Machine-learning estimates, not calculations

| formula | method | remark | work of separation [J/m^2] |
|---|---|---|---|
| LiCl(100) [Fm-3m] with a ScRh3(100) [Pm-3m] overlayer | ML-r2SCAN+rVV10 | this method failed a lab check: work of separation | 0.7 |
| TlBr(100) [Pm-3m] with a PdGe(011) [Pnma] overlayer | ML-r2SCAN+rVV10 | this method failed a lab check: work of separation | 0.5 |
| La2O3(0001) [P-3m1] with a ScTe(10-10) [P63/mmc] overlayer | ML-r2SCAN+rVV10 | this method failed a lab check: work of separation | 0.7 |
| Cu3NbSe4(110) [P-43m] with a CaZrO3(001) [Pnma] overlayer | ML-r2SCAN+rVV10 | - | 0.9 |
| La2Si2O7(011) [P21/c] with a HoMg(100) [Pm-3m] overlayer | ML-r2SCAN+rVV10 | this method failed a lab check: work of separation | 1.8 |
| CaSnO3(01-12) [R-3] with a SrSn(010) [Cmcm] overlayer | ML-r2SCAN+rVV10 | this method failed a lab check: work of separation | 0.9 |
| HfGeTe4(010) [Cmc21] with a Pt(100) [Fm-3m] overlayer | ML-r2SCAN+rVV10 | this method failed a lab check: work of separation | 1.4 |
| IrO2(110) with a La(111) overlayer | ML-r2SCAN+rVV10 | this method has passed no lab check, and failed one on pairs that react | 5.1 |
| Bi2O2Se(101) [I4/mmm] with an IrO2(110) [P42/mnm] overlayer | ML-r2SCAN+rVV10 | this method failed a lab check: work of separation | 1.4 |
| AlTi4N3(0001) [P63/mmc] with a ZrNi3(10-10) [P63/mmc] overlayer | ML-r2SCAN+rVV10 | - | 5.2 |
| Na3OCl(110) [Pm-3m] with a GeSe(001) [Pnma] overlayer | ML-r2SCAN+rVV10 | - | 0.7 |
| YCuO2(11-22) [P63/mmc] with a PbS(100) [Fm-3m] overlayer | ML-r2SCAN+rVV10 | - | 0.8 |
| P63/mmc Lu(10-11) on P21/m TaSe3(001) | ML-r2SCAN+rVV10 | - | 2.8 |
| I-42d CuInS2(110) on P21/m HfSe3(101) | ML-r2SCAN+rVV10 | - | 0.4 |
| Im-3m V(110) on R-3m Sr2NI(11-20) | ML-r2SCAN+rVV10 | this method failed a lab check: work of separation | 1.5 |
| ZrRu(111) [Pm-3m] with a Ni(100) [Fm-3m] overlayer | ML-r2SCAN+rVV10 | - | 4.3 |
| Ag2O3(010) [Fdd2] with a CdCN2(01-12) [R-3m] overlayer | ML-r2SCAN+rVV10 | - | 1.7 |
| AlP(110) [F-43m] with a BAs(110) [F-43m] overlayer | ML-r2SCAN+rVV10 | - | 1.4 |
| CuAl(11-2) [C2/m] with an Au(110) [Fm-3m] overlayer | ML-r2SCAN+rVV10 | - | 2.9 |
| Ag(110) [Fm-3m] with a HfGe2(010) [Cmcm] overlayer | ML-r2SCAN+rVV10 | - | 2 |
| ZrNi3(0001) [P63/mmc] with a TbTe(100) [Fm-3m] overlayer | ML-r2SCAN+rVV10 | - | 2 |
| C2/c Nb2O5(100) on Pnna SnWO4(010) | ML-r2SCAN+rVV10 | - | 0.7 |
| Pt(111) on TiO2(100) (rutile structure) | ML-r2SCAN+rVV10 | this method failed a lab check: a work of adhesion's change between two substrates | 0.7 |
| RbHoO2(0001) [R-3m] with a CaSO4(001) [Cmcm] overlayer | ML-r2SCAN+rVV10 | - | 0.2 |
| TbZn(110) [Pm-3m] with a Fe2B(001) [I4/mcm] overlayer | ML-r2SCAN+rVV10 | - | 3.5 |
| P-3m1 Ni2In3(10-10) on I4/m Ti5Se4(100) | ML-r2SCAN+rVV10 | - | 1 |
| La2O2S(01-11) [P-3m1] with a HfIr3(100) [Pm-3m] overlayer | ML-r2SCAN+rVV10 | this method failed a lab check: work of separation | 1.9 |
| Ga(001) [Cmce] with an In(110) [I4/mmm] overlayer | ML-r2SCAN+rVV10 | - | 1 |
| LaCu2(10-11) [P6/mmm] with a Pt(100) [Fm-3m] overlayer | ML-r2SCAN+rVV10 | - | 4.4 |
| Nb2GaC(0001) [P63/mmc] with a TaN(10-11) [P-6m2] overlayer | ML-r2SCAN+rVV10 | - | 4.8 |
| CaNb2O4(100) [Pbcm] with a BaTiO3(010) [Amm2] overlayer | ML-r2SCAN+rVV10 | - | 1.1 |
| Zn2V2O7(021) [C2/m] with a Rh(110) [Fm-3m] overlayer | ML-r2SCAN+rVV10 | this method failed a lab check: work of separation | 1.6 |